Surrogate-model predictions for known or invented materials (not first-principles results)

Formula	Symmetry	Case	Theory	Remark	Result
Pt$_{3}$Sn(111)–ZrO$_{2}$(100) (polar orthorhombic hafnia structure) interface	-	-	ML-r2SCAN+rVV10 with HSE06 band edges	-	electron barrier 1.85 eV
Li$_{2}$CdSiS$_{4}$	P$\bar{4}$2m	-	ML-DFT-r2SCAN	-	electronic permittivity by r2SCAN 4.39
InAs(110)/SnO$_{2}$(110) interface	-	-	ML-r2SCAN+rVV10 with HSE06 band edges	-	valence offset (film less substrate) 2.73 eV
Lu5W2N5	Cmmm	(010) surface	ML-RPBE	-	adsorption energy of H by RPBE -0.64 eV
SbSCl	Pa$\bar{3}$	-	ML-r2SCAN and r2SCAN+rVV10	-	electronic permittivity 6.47
HfMn$_{4}$Co$_{4}$Pt$_{7}$	I4/mmm	(0 0 1) slab	ML-DFT-r2SCAN	-	surface energy 1.91 J/m²
Sr$_{6}$N$_{3}$H$_{2}$Br	P3	-	ML-DFT-HSE06	-	estimated band gap 2.84 eV
Mg$_{5}$Al$_{2}$	Ibam	-	ML-DFT-r2SCAN	-	energy of formation 0.03 eV per atom
Si$_{19}$Ge$_{2}$H$_{15}$N$_{5}$	I4/mmm	-	ML-r2SCAN+rVV10	-	hole mass 1.06 m_e
Ag$_{2}$HgO$_{2}$	P4$_{3}$2$_{1}$2	(1 0 0) slab, from the bulk band edges	ML-DFT-HSE06	-	ionization potential 6.04 eV
Pt$_{6}$Si$_{5}$(001)/CaZrO$_{3}$(010) stack	-	-	ML-r2SCAN+rVV10 with HSE06 band edges	this method failed a lab check	electron barrier 1.86 eV
CsK2Sb	Fm-3m	Ba on K's site, in the growth that favours it most	ML-r2SCAN+rVV10 with HSE06 band edges	further charges may be stable	formation energy with Fermi level in mid gap 0.17 eV